ML-r2SCAN+rVV10 with HSE06 band edges gives Li on Mg's site in Mg2HgZnSe4 [I-42m] (remark: further charges may be stable) a (0/-) CTL above the VBM of 0.41 eV.

ML-r2SCAN with HSE06 band edges gives a substitutional carbon impurity at the sulfur site (C<sub>S</sub>) in monoclinic Mg<sub>6</sub>SeS<sub>5</sub> [C2/m] (remark: further charges may be stable) a (0/-) CTL above the VBM of 1.21 eV.

ML-HSE gives a substitutional indium impurity at the arsenic site (In<sub>As</sub>) in cubic SiAs<sub>4</sub>S<sub>8</sub> [F-43m] (remark: further charges may be stable) a (0/-) CTL above the VBM of 1.21 eV.

ML-HSE gives a vacancy on the rubidium sublattice (V<sub>Rb</sub>) in tetragonal Rb<sub>2</sub>(N<sub>3</sub>)I [P4/mbm] (remark: further charges may be stable) a (0/-) CTL above the VBM of 0.83 eV.

ML-r2SCAN with HSE06 band edges gives Mg on Ga's site in AgCd2GaS4 [I-42m] (remark: further charges may be stable) a (0/-) CTL above the VBM of 0.29 eV.

ML-r2SCAN with HSE06 band edges predicts that a substitutional iron impurity at the barium site (Fe<sub>Ba</sub>) in hexagonal Ba<sub>3</sub>(BO<sub>3</sub>)As [P6<sub>3</sub>/mmc] (remark: further charges may be stable) has a (0/-) CTL above the VBM of 1.82 eV.

ML-r2SCAN with HSE06 band edges gives an oxygen-on-bismuth antisite (O<sub>Bi</sub>) in monoclinic Y<sub>3</sub>BiO<sub>3</sub> [C2/m] (remark: further charges may be stable) a (0/-) CTL above the VBM of 0.36 eV.

ML-r2SCAN with HSE06 band edges gives N on O's site in GeO2 [Pbcn] (remark: further charges may be stable) a (0/-) CTL above the VBM of 2.89 eV.

ML-r2SCAN with HSE06 band edges predicts that the oxygen self-interstitial (O<sub>i</sub>) in monoclinic SrSc<sub>2</sub>O<sub>4</sub> [P2<sub>1</sub>/c] (remark: further charges may be stable) has a (0/-) CTL above the VBM of 2.17 eV.

ML-DD-RSH-CAM gives Mg on Al's site in Ga3AlN4 [Pm] (remark: further charges may be stable) a (0/-) CTL above the VBM of 0.72 eV.

ML-HSE predicts that a substitutional nitrogen impurity at the sulfur site (N<sub>S</sub>) in monoclinic BiGaS<sub>3</sub> [Cm] (remark: further charges may be stable) has a (0/-) CTL above the VBM of 0.30 eV.

ML-r2SCAN with HSE06 band edges gives Cu vacancy in Al4Cu5Ag3S8Br2 [I4] (remark: further charges may be stable) a (0/-) CTL above the VBM of 0.23 eV.